Compound & Space group & Functional & Static dielectric constant \\
\hline
TlAgZnGeS$_{4}$ & I$\bar{4}$ & ML-r2SCAN and r2SCAN+rVV10 & 15.6 \\
CdRh$_{2}$S$_{4}$ & Pnma & ML-r²SCAN & 15.8 \\
Mg2CdNb2O8 & C2/c & ML-r2SCAN+U and HSE06 & 15.4 \\
CsInBr3 & P-1 & ML-r2SCAN+rVV10 and PBEsol+U & 8.1 \\